Estimated by a model fitted to DFT

face-centered cubic Ag(110) with an orthorhombic W2C(101) overlayer; ML-predicted r2SCAN+rVV10; interfacial work of separation: 2.6 J m-2
NaCl-type TbTe(100) with a tetragonal Zr2Ni(101) overlayer; ML-predicted r2SCAN+rVV10; interfacial work of separation: 1.8 J m-2
tetragonal Zr3GeO8(001) with an orthorhombic TiSi(110) overlayer; ML-predicted r2SCAN+rVV10 (remark: this method failed a lab check: work of separation); interfacial work of separation: 1.63 J m-2
Pt(111) on LaGaO3(100) (orthorhombic perovskite structure); ML-predicted r2SCAN+rVV10 (remark: this method failed a lab check: a work of adhesion's change between two substrates); interfacial work of separation: 1.44 J m-2
rhombohedral BaNiF6(10-10) with a cubic YZn(100) overlayer; ML-predicted r2SCAN+rVV10 (remark: this method failed a lab check: work of separation); interfacial work of separation: 6.83 J m-2
tetragonal Hf3Te2(001) with a cubic LaTe(100) overlayer; ML-predicted r2SCAN+rVV10; interfacial work of separation: 0.63 J m-2
tetragonal YSi2(001) with a cubic RuAl(100) overlayer; ML-predicted r2SCAN+rVV10; interfacial work of separation: 5.58 J m-2
tetragonal Bi2O2Te(112) with a tetragonal TiSb2(101) overlayer; ML-predicted r2SCAN+rVV10 (remark: this method failed a lab check: work of separation); interfacial work of separation: 0.93 J m-2
β-K2SO4(001) with an orthorhombic PtSi(100) overlayer; ML-predicted r2SCAN+rVV10 (remark: this method failed a lab check: work of separation); interfacial work of separation: 0.69 J m-2
tetragonal CuInS2(101) with a hexagonal Ti(0001) overlayer; ML-predicted r2SCAN+rVV10 (remark: this method failed a lab check: work of separation); interfacial work of separation: 3.09 J m-2
cubic Cu3Au(100) with a tetragonal Mn2Au(001) overlayer; ML-predicted r2SCAN+rVV10; interfacial work of separation: 2.81 J m-2
orthorhombic YGe3(010) with an orthorhombic Y3Ge5(011) overlayer; ML-predicted r2SCAN+rVV10; interfacial work of separation: 2.13 J m-2
half-Heusler LiZnN(110) with a tetragonal MgF2(110) overlayer; ML-predicted r2SCAN+rVV10; interfacial work of separation: 0.57 J m-2
monoclinic Ni5Ge3(100) with a hexagonal Zn(0001) overlayer; ML-predicted r2SCAN+rVV10; interfacial work of separation: 2.58 J m-2
orthorhombic PtSi(100) with an orthorhombic TiSi(110) overlayer; ML-predicted r2SCAN+rVV10; interfacial work of separation: 2.64 J m-2
hexagonal Sc2O2S(0001) with a tetragonal V8N(110) overlayer; ML-predicted r2SCAN+rVV10 (remark: this method failed a lab check: work of separation); interfacial work of separation: 2.18 J m-2
R-3 ZnTiO3(0001) on R-3m SmSI(0001); ML-predicted r2SCAN+rVV10; interfacial work of separation: 0.29 J m-2
cubic Rb2TeCl6(110) with a pyrochlore Gd2Ti2O7(110) overlayer; ML-predicted r2SCAN+rVV10; interfacial work of separation: 0.55 J m-2
cubic C(111) with a tetragonal WB(001) overlayer; ML-predicted r2SCAN+rVV10 (remark: this method failed a lab check: work of separation); interfacial work of separation: 5.28 J m-2
orthorhombic Y4C5(100) with a CsCl-type SmRh(100) overlayer; ML-predicted r2SCAN+rVV10; interfacial work of separation: 2.66 J m-2
I-42m Cu2CdSnS4(001) on F-43m GaAs(100); ML-predicted r2SCAN+rVV10; interfacial work of separation: 0.92 J m-2
P4/nmm HfSiS(001) on Cmcm Zr3AlN(010); ML-predicted r2SCAN+rVV10; interfacial work of separation: 2.38 J m-2
Pb(001) on YAlO3(100) (orthorhombic perovskite structure); ML-predicted r2SCAN+rVV10 (remark: this method failed a lab check: a work of adhesion's change between two substrates); interfacial work of separation: 0.56 J m-2
tetragonal CuAlS2(101) with a B2 ErMg(110) overlayer; ML-predicted r2SCAN+rVV10 (remark: this method failed a lab check: work of separation); interfacial work of separation: 2.08 J m-2
tetragonal GeO2(110) with an α-Al(111) overlayer; ML-predicted r2SCAN+rVV10 (remark: this method failed a lab check: work of separation); interfacial work of separation: 1.29 J m-2
rhombohedral Ba2NF(10-14) with a rock-salt MgO(100) overlayer; ML-predicted r2SCAN+rVV10; interfacial work of separation: 0.71 J m-2
orthorhombic InS(101) with a bcc Na(110) overlayer; ML-predicted r2SCAN+rVV10 (remark: this method failed a lab check: work of separation); interfacial work of separation: 0.96 J m-2
cubic Lu2Ti2O7(110) with a CaFe2O4-type SrY2O4(001) overlayer; ML-predicted r2SCAN+rVV10; interfacial work of separation: 1.5 J m-2
cubic CuI(110) with a cubic PbS(110) overlayer; ML-predicted r2SCAN+rVV10; interfacial work of separation: 0.74 J m-2
cubic Si(111) with an orthorhombic YGe(010) overlayer; ML-predicted r2SCAN+rVV10 (remark: this method failed a lab check: work of separation); interfacial work of separation: 2.39 J m-2
orthorhombic ZrSi(111) with a cubic ZrC(100) overlayer; ML-predicted r2SCAN+rVV10; interfacial work of separation: 2.33 J m-2
monoclinic LuTaO4(11-1) with a tetragonal Ta2Se(001) overlayer; ML-predicted r2SCAN+rVV10 (remark: this method failed a lab check: work of separation); interfacial work of separation: 0.42 J m-2